Surrogate-model predictions for known or invented materials

ML-r2SCAN gives BiIn<sub>3</sub>Mg<sub>2</sub>O<sub>8</sub> in R3m a largest shear d of 10 pC/N.
ML-r2SCAN gives B<sub>5</sub>Ca<sub>3</sub>O<sub>15</sub>Pr<sub>3</sub> in Amm2 a largest shear d of 3.0 pC/N.